Approximate values from a learned model for known or invented materials (not calculations)

ML-r2SCAN+rVV10 gives the Au (111)–FeSi-type CoSi (001) interface (remark: this method failed a lab check) an interfacial cleavage energy of 2.49 J m-2.